Estimated by a model fitted to DFT

| Crystal | System | Theory | Result |
|---|---|---|---|
| cubic AlAs | Va_Al-Va_Al pair | ML-estimated hybrid DFT (HSE06) | E_bind for Va_Al^{×} + Va_Al^{×} -> (Va_Al–Va_Al)^{×} (positive = bound) 0.94 eV |
| β-Si3N4 | O_N-Sb_Si pair | estimated hybrid DFT (HSE06) | E_bind for neutral defects (positive = bound) 3.66 eV |